Estimated by a model fitted to DFT

* R-3m RbHoS2(0001) on a R-3m MgAl2Se4(0001) substrate: ML-estimated r²SCAN+rVV10 interface separation energy 0.18 J/m^2
* P63/mcm Hf5Ge3(10-11) on Cmce Ga(001): ML-estimated r²SCAN+rVV10 interface separation energy 2.6 J/m^2
* P4132 Ta3Al2C(100) on an Im-3m Nb(100) substrate: ML-estimated r²SCAN+rVV10 interface separation energy 4.58 J/m^2
* P-3m1 Sc2C(0001) on F-43m GaN(110): ML-estimated r²SCAN+rVV10 (remark: this method failed a lab check: work of separation) interface separation energy 3.07 J/m^2
* Fd-3m LaPt2(110) on a Pnnm CrB4(101) substrate: ML-estimated r²SCAN+rVV10 interface separation energy 2.94 J/m^2
* Pm-3m HoTl(100) on a Cmcm La3TaO7(100) substrate: ML-estimated r²SCAN+rVV10 (remark: this method failed a lab check: work of separation) interface separation energy 1.95 J/m^2
* Fd-3m ZrMo2(111) on a P63mc BeO(0001)A substrate: ML-estimated r²SCAN+rVV10 (remark: this method failed a lab check: work of separation) interface separation energy 2.91 J/m^2
* Cmcm Zr3AlN(010) on an I4/mmm In(101) substrate: ML-estimated r²SCAN+rVV10 interface separation energy 3.01 J/m^2
* Pm-3m LiTl(111) on P63mc CuI(0001)B: ML-estimated r²SCAN+rVV10 (remark: this method failed a lab check: work of separation) interface separation energy 0.47 J/m^2
* Pm-3m NiAl(110) on a Pnma LaScO3(001) substrate: ML-estimated r²SCAN+rVV10 (remark: this method failed a lab check: work of separation) interface separation energy 1.59 J/m^2
* Fm-3m Co2FeAl(100) on an I4/mcm Fe2B(101) substrate: ML-estimated r²SCAN+rVV10 interface separation energy 3.74 J/m^2
* Zr(0001) on rock salt-type HfC(110): ML-estimated r²SCAN+rVV10 (remark: this method has passed no lab check, and failed one on pairs that react) work of interfacial separation per unit area 4.78 J/m^2
* Fm-3m ThO2(111) on I-42d AgGaSe2(101): ML-estimated r²SCAN+rVV10 interface separation energy 0.73 J/m^2
* P42/mnm MoO2(001) on Pnma ZrPtGe(100): ML-estimated r²SCAN+rVV10 interface separation energy 3.57 J/m^2
* Fm-3m Tl2PtCl6(111) on a Fd-3m Ge(111) substrate: ML-estimated r²SCAN+rVV10 interface separation energy 0.72 J/m^2
* Cmcm Nb2B3(010) on Pbam Bi2Al4O9(100): ML-estimated r²SCAN+rVV10 (remark: this method failed a lab check: work of separation) interface separation energy 0.58 J/m^2
* Pnma NaMgF3(010) on Pcca BiGaO3(001): ML-estimated r²SCAN+rVV10 interface separation energy 0.98 J/m^2
* P63/mcm Hf5Si3(10-10) on a Cmcm SrSn(111) substrate: ML-estimated r²SCAN+rVV10 interface separation energy 2.12 J/m^2
* I41md NbAs(001) on a P21212 Pd7Se4(100) substrate: ML-estimated r²SCAN+rVV10 interface separation energy 3.66 J/m^2
* Fm-3m TbTe(100) on a P63/mmc Tm(10-11) substrate: ML-estimated r²SCAN+rVV10 interface separation energy 1.59 J/m^2
* Fm-3m NbN(100) on a P6/mmm ScB2(10-11) substrate: ML-estimated r²SCAN+rVV10 interface separation energy 2.45 J/m^2
* Pnma CuSbS2(001) on a Pnma GeSe(100) substrate: ML-estimated r²SCAN+rVV10 interface separation energy 0.38 J/m^2
* Ama2 Sr2GeSe4(010) on an I-42d CuGaS2(110) substrate: ML-estimated r²SCAN+rVV10 interface separation energy 0.7 J/m^2
* Zr(0001) on KBr(001) (rock salt structure): ML-estimated r²SCAN+rVV10 (remark: this method failed a lab check: a work of adhesion's change between two substrates) work of interfacial separation per unit area 0.65 J/m^2
* P63/m Nb3S4(11-20) on an I-4 Ni3P(110) substrate: ML-estimated r²SCAN+rVV10 interface separation energy 1.23 J/m^2
* P63/mmc Ti2AlC(0001) on a Fd-3m NdPt2(110) substrate: ML-estimated r²SCAN+rVV10 interface separation energy 4.12 J/m^2
* Pm-3m ZrRu(110) on a Pnma SrZrO3(001) substrate: ML-estimated r²SCAN+rVV10 (remark: this method failed a lab check: work of separation) interface separation energy 2.38 J/m^2
* P6222 NbGe2(0001) on a Fm-3m LiI(100) substrate: ML-estimated r²SCAN+rVV10 (remark: this method failed a lab check: work of separation) interface separation energy 0.75 J/m^2
* Fm-3m Rh(111) on a C2/m HgCdO2(11-1) substrate: ML-estimated r²SCAN+rVV10 (remark: this method failed a lab check: work of separation) interface separation energy 1.72 J/m^2
* Pm-3m CoGa(110) on a R-3m PdCoO2(01-12) substrate: ML-estimated r²SCAN+rVV10 interface separation energy 2.31 J/m^2
* Im-3m W(110) on a P-4m2 CdZnTe2(100) [zincblende (110)] substrate: ML-estimated r²SCAN+rVV10 (remark: this method failed a lab check: work of separation) interface separation energy 1.88 J/m^2
* Fm-3m LiF(100) on a P42/mnm TiO2(100) substrate: ML-estimated r²SCAN+rVV10 interface separation energy 0.26 J/m^2